Values estimated by a neural network for materials that may not exist (not simulated directly):

We ran ML-r2SCAN on orthorhombic Sr-Rh-Ga compound Sr4RhGa3 (Pmm2) and found that its ω_p,min is 1.6 eV. When A-site-ordered spinel LiInCr4S8 is calculated with ML-r2SCAN shifted to the HSE06 gap, the α_direct at λ = 589 nm is 0 per μm.